Y11U2Sn3Ge6 (space group R3m, No. 160) by ML-r²SCAN -> α_V/3 at 300 K 10.6 ppm/°C
Na4CaCr3O12 (space group Ia-3, No. 206) by ML-r²SCANh (remark: without LO-TO splitting) -> highest-frequency Γ mode without LO–TO splitting 1002 1/cm
ZrSiTe4 (space group Cmc21, No. 36) by ML-r²SCAN+rVV10 -> directionally averaged lattice thermal conductivity κ_l at 300 K for a monoisotopic composition (Peierls–Boltzmann equation, r2SCAN) 4.4 W/(m·K)
NaBi2Pb2ClO5 (space group P21/m) by ML-HSE06 -> optical permittivity ε_opt 4.67
Zr3Ir2CuAl3 (space group P-62m, No. 189) by ML-r²SCAN -> plasma frequency ω_p 3.34 eV
AlSiTe3 (space group P-31m, No. 162), Te vacancy (VTe), in the growth environment that most promotes this defect by ML-r²SCAN+rVV10 with HSE06 band edges (remark: further charges may be stable) -> formation energy ΔE_f with the Fermi level at the center of the bandgap 1.80 eV
PbHf0.75Sn0.25O3–La0.5Bi0.5GaO3 heterointerface grown on SrSnO3(001) by an ML model of a dielectric-dependent hybrid with spin–orbit coupling (remark: this method failed a lab check) -> conduction band offset (La0.5Bi0.5GaO3 relative to PbHf0.75Sn0.25O3) 0.46 eV
VNi3 contact on diamond(001) by ML-r²SCAN -> interfacial energy 3.58 J/m²
CoIn3 contact on AlP(110) by ML-r²SCAN -> interfacial energy 0.90 J/m²
NiSc2GeO6 (space group R3, No. 146) by ML-r²SCAN+U and HSE06 -> static dielectric constant ε_0 14.1
VZn2 (space group P63/mmc, No. 194) by ML-r²SCAN -> ħω_p (r²SCAN) 2.12 eV
K2InGaSn5 (space group R-3, No. 148) by ML-r²SCAN+rVV10 (remark: without LO-TO splitting) -> highest-frequency Γ mode without LO–TO splitting 204 1/cm
Al0.39Si0.28Ta0.2Y0.13O1.53N0.21 glass by ML-HSE06 (remark: a learned potential made the glass) -> estimated E_gap (incl. tail states) 4.38 eV
In0.3125Ga0.6875P/In0.125Ga0.875As0.25P0.75 on AlP0.4375Sb0.5625(001) by ML-HSE06 with spin–orbit coupling (remark: this method failed a lab check) -> conduction band offset (In0.125Ga0.875As0.25P0.75 relative to In0.3125Ga0.6875P) -0.05 eV
crystalline IrBa on amorphous ZrO2 by ML-r²SCAN (remark: a learned potential made the glass) -> W_sep (unrelaxed) 2.78 J/m²
RbPaSb2 (space group R-3m, No. 166) by ML-HSE06 -> estimated electronic band gap 1.37 eV
B2O3-SiO2-P2O5 glass (molar ratio 45.2:38.7:16.1) by ML-r²SCAN+rVV10 (remark: a learned potential made the glass) -> elastic modulus (E) 40.9 GPa
PbTiO3–LaLuO3 heterointerface grown on KTa0.5Nb0.5O3(001) by an ML model of a dielectric-dependent hybrid with spin–orbit coupling (remark: this method failed a lab check) -> valence band offset (PbTiO3 relative to LaLuO3) 0.60 eV
In0.83Sn0.11Ga0.06O1.555 glass by ML-r²SCAN+rVV10 (remark: a learned potential made the glass) -> ΔE_form -1.79 eV/atom
Mg4Ag5 (space group P63/mcm) by ML-r²SCAN -> plasma frequency ω_p 6.44 eV
BaAlSbTe4 (space group P21/m, No. 11) by ML-r²SCAN+rVV10 -> conduction-band effective mass 0.46 m_0
Sr2Ir5Ga (space group P4/mmm, No. 123) by ML-r²SCAN -> rigidity modulus 49 GPa
amorphous Si58Ge28P8N6 oxide by ML-r²SCAN with HSE06's shift (remark: a learned potential made the glass; this method failed a lab check) -> estimated Tauc band gap 5.73 eV
KNbO3–SrZr0.5Sn0.5O3 heterointerface grown on Ba0.5Sr0.5TiO3(001) by an ML model of a dielectric-dependent hybrid with spin–orbit coupling (remark: this method failed a lab check) -> conduction band offset (SrZr0.5Sn0.5O3 relative to KNbO3) 3.38 eV
As43Te26Ge25Se6 glass by ML-r²SCAN+rVV10 (remark: a learned potential made the glass) -> ΔE_form 0.07 eV/atom
ZnInAlO4 (space group Cmcm, No. 63), Pd substituting for Al (PdAl) by ML-HSE06 (remark: further charges may be stable) -> (+1/0) charge transition level above the VBM 1.37 eV
InGaAs (93.75% In)–HgMgSe (6.25% Hg) heterointerface grown on InAs(001) by ML-HSE06 with spin–orbit coupling (remark: this method failed a lab check) -> conduction band offset (Hg0.0625Mg0.9375Se relative to In0.9375Ga0.0625As) 1.11 eV
Sr8Bi3SnS2 (space group Pm, No. 6) by ML-r²SCAN+rVV10 -> estimated electronic band gap 0.00 eV
Ga(010)/BaO-terminated BaSnO3(001) stack by ML-r²SCAN+rVV10 with HSE06 band edges -> n-type SBH -0.47 eV
BaNi2In3 (space group Cmcm) by ML-r²SCAN -> estimated electronic band gap 0.00 eV
Ga2LaN3 (space group Pmn21), (010) surface by ML-RPBE -> energy of nitrogen adsorption with the revised Perdew–Burke–Ernzerhof (RPBE) functional 1.37 eV
Cd gate on a-HfO2 by ML-r²SCAN (remark: a learned potential made the glass; this method failed a lab check) -> eWF 3.83 eV